# ML estimates for known or invented materials

| Formula | Space group | Case | Functional | Result |
|---|---|---|---|---|
| Cu3H34C21SN9Cl7 | No. 15 | - | ML-r²SCAN+rVV10 | spacing between the uppermost valence band and the next one of like spin 0.028 eV |
| K2GeF6 | P-3m1 | - | ML-r²SCAN and HSE06 | integrated IR intensity (strongest peak) 636 km/mol |
| RbU2O6 | P4mm | - | ML-r²SCAN+U | separation between the lowest conduction band and the next one of the same spin 0.00 eV |
| CaCr6Ga6 | Immm | (011) surface | ML-r²SCAN | direction-averaged surface stress (tensile positive) 0.64 N/m |